Calculated results with some random noise added

At the approximate HSE06 level, Ca_int, q = +2 in HfO2 (polar orthorhombic) (remark: r2SCAN's barrier changed by +0.47 eV from the smaller supercell to the larger, so it may not be converged in the cell's size) shows an activation energy for migration (along [0 0 1]) of 2.59 eV.